crystal; symmetry; functional; result
Cd2PI; I-42d; ML-r²SCAN+rVV10; static dielectric constant 12.2
FeRh15Si2Zn; C2/m; ML-r2SCAN meta-GGA; plasma frequency ωp 3.12 eV